Estimated by a model fitted to DFT

hexagonal Ti2InN(0001)/cubic Fe(111) interface by ML-r²SCAN+rVV10 => W_sep 4.6 J/m2
P-6m2 MoP(0001) on P4/mmm TaRu(110) by ML-r²SCAN+rVV10 => W_sep 5.5 J/m2
CsCl-type TlCl(110)/rhombohedral NaRhO2(0001) interface by ML-r²SCAN+rVV10 => W_sep 0.9 J/m2
β-ThCl4(101)/hexagonal CdS(11-20) interface by ML-r²SCAN+rVV10 => W_sep 0.2 J/m2
cubic ZnAl2O4(110)/half-Heusler NbFeSb(110) interface by ML-r²SCAN+rVV10 => W_sep 2.1 J/m2
fcc Ag(100)/cubic BaSnO3(110) interface by ML-r²SCAN+rVV10 (remark: this method failed a lab check: work of separation) => W_sep 1.1 J/m2
cubic La(111)/tetragonal FePt(001) interface by ML-r²SCAN+rVV10 => W_sep 3.8 J/m2
P63/mmc AlTi4N3(0001) on Pnma LaGaO3(100) by ML-r²SCAN+rVV10 (remark: this method failed a lab check: work of separation) => W_sep 3.5 J/m2